formula	space group	theory	C12 [GPa]
AlIrPr	P-6m2	ML-DFT-r2SCAN	105